Ta-terminated tungsten carbide-structured TaN(0001) covered by Ta(110) by ML-r²SCAN+rVV10 (remark: this method failed a lab check) -> interface separation energy 5.82 J m⁻²
orthorhombic MnFe6Co5 (001) (space group Cmmm) by ML-DFT (r2SCAN) -> electron work function 4.52 eV
Ti2AlN(10-10) [P63/mmc]/MoS2(0001) [P63/mmc] interface by ML-r²SCAN+rVV10 (remark: this method failed a lab check) -> work of separation per unit area 0.68 J m⁻²
Hf5Ga3 contact to GaP(001) by ML-DFT (r2SCAN) -> specific interfacial energy -0.07 J m⁻²
cubic GaAl3P4 (space group P-43m), Mg substitutional on Ga by ML-r²SCAN with HSE06 band edges (remark: further charges may be stable) -> (+/0) charge transition level above the VBM 0.01 eV
triclinic BaTi6O13 (101) (space group P-1) by ML-DFT (r2SCAN) -> ionisation energy 7.25 eV
hexagonal CoWOs (space group P-6) by ML-r²SCAN+rVV10 -> heat of formation 0.05 eV atom⁻¹
triclinic BaNd6O4(PO4)4 (space group P-1) by ML-hybrid DFT (HSE06) (remark: 4f levels left out) -> estimated Eg 6.48 eV
Mg12Cu3Bi8PdO34 (space group P-1) by ML-DFT (r2SCAN) (remark: without LO-TO splitting) -> highest Γ-point phonon frequency 638 cm⁻¹
monoclinic AgBO2 (space group Cc), C substitutional on B by ML-r²SCAN with HSE06 band edges (remark: further charges may be stable) -> (+/0) charge transition level above the VBM 1.01 eV
monoclinic CoZrO3·H2O (space group P21/c) by ML-r²SCAN+U+rVV10 and HSE06 -> electronic part of the relative permittivity (εel) 3.72
junction between GaAs0.5625Sb0.4375 and In0.625Al0.375As0.1875P0.8125, strained to GaAs (110) by ML-HSE06+SOC (remark: this method failed a lab check) -> valence-band offset (GaAs0.5625Sb0.4375 minus In0.625Al0.375As0.1875P0.8125) 1.02 eV